These calculated values have been blurred a little, so none is exact.

For the Zr–F complex (Zr$_{Hf}$–F$_{O}$) in ferroelectric orthorhombic hafnium oxide (remark: some electrons of F_O–Zr_Hf(-3) may be the host's own), we find the approximate r2SCAN transition level above valence band (0/-3) to be 4.87 eV.
The approximate r2SCAN data give the transition level above valence band (0/-1) for a substitutional N impurity at the O site (N$_{O}$) in α-quartz silica (P3$_{2}$21, #154) as about 3.32 eV.
The transition level above valence band (0/-1) for Mg on B's site next to a vacancy of B in BN (F-43m) (remark: Mg_B–v_B(0) can rearrange into a lower defect; Mg_B–v_B can rearrange into a lower defect), according to approximate HSE06, is 1.72 eV.
Within the approximate r2SCAN approximation, the transition level above valence band (+2/+1) for the La–F complex (La$_{Hf}$–F$_{O}$) in ferroelectric orthorhombic hafnium oxide (remark: the host may rearrange around F_O–La_Hf(+2)) takes the value -0.32 eV.
The short answer is that the approximate HSE06 transition level above valence band (-1/-2) for the Zn–Ca complex (Zn$_{Al}$–Ca$_{Al}$) in 2H-aluminum nitride is 1.88 eV.
Using approximate HSE06, we find that the transition level above valence band (-1/-2) for the N–N complex (N$_{i}$–N$_{i}$) in wurtzite aluminum nitride (P6$_{3}$mc, #186) is about 3.4 eV.
Note on the F–B complex (F$_{O}$–B$_{Be}$) in wurtzite beryllium oxide (remark: B_Be–F_O can rearrange into a lower defect): transition level above valence band (0/-1) with approximate r2SCAN is 7.21 eV.
Based on approximate HSE06, the transition level above valence band (0/-1) for the vacancy–Sc complex (Va$_{Mg}$–Sc$_{Mg}$) in magnesium oxide (Fm-3m, #225) is estimated at about 0.45 eV.
Using approximate HSE06, we find that the transition level above valence band (+1/-2) for the vacancy–Mg complex (Va$_{Zn}$–Mg$_{Zn}$) in IGZO (P2/m, #10, long-range-ordered alloy) (remark: the host may rearrange around Mg_Zn–v_Zn(+1); a lower state of Mg_Zn–v_Zn(+1) may be missing) is 0.89 eV.
According to approximate PBE0, the transition level above valence band (0/-1) for the Y–Y complex (Y$_{Zr}$–Y$_{Zr}$) in zircon (ZrSiO$_{4}$) equals about 1.08 eV.
For the transition level above valence band (0/-2) of Si vacancy in α-quartz SiO2 (P3221) (remark: the host may rearrange around v_Si(-2)), approximate HSE06 yields 4.2 eV.
Applied to the N–F complex (N$_{O}$–F$_{O}$) in ordered Hf$_{0.5}$Zr$_{0.5}$O$_{2}$ (Pc, #7, long-range-ordered alloy) (remark: the host may rearrange around F_O–N_O(+6); F_O–N_O(+6) may not be converged), approximate PBE0 gives the transition level above valence band (+6/+4) as about 1.79 eV.
Next is the O–O complex (O$_{i}$–O$_{i}$) in 4H-silicon carbide, where approximate HSE06 puts the transition level above valence band (0/-2) at 2.79 eV.
The approximate r2SCAN number for the transition level above valence band (+3/+2) of the vacancy–Si complex (Va$_{Hf}$–Si$_{Hf}$) in hafnon (hafnium silicate) (remark: the host may rearrange around Si_Hf–v_Hf(+3); the host may rearrange around Si_Hf–v_Hf(+2)) is about -0.44 eV.
Density functional theory with approximate r2SCAN puts the transition level above valence band (+3/+2) for the vacancy–Ge complex (Va$_{N}$–Ge$_{Al}$) in wurtzite aluminum nitride (P6$_{3}$mc, #186) at about -1.12 eV.
